- Sb(0001) coating on BaF₂(111): ML-r2SCAN+rVV10 with HSE06 band edges electron barrier 4.2 eV
- Cd(0001) coating on Sc₂O₃(110): ML-r2SCAN+rVV10 with HSE06 band edges electron barrier 2.2 eV
- Cr(110) coating on SnO(001): ML-r2SCAN+rVV10 with HSE06 band edges electron barrier -0.2 eV
- Tl(0001) on SnO2-ended BaSnO3(001) (cubic perovskite structure): ML-r2SCAN+rVV10 with HSE06 band edges electron barrier -0.1 eV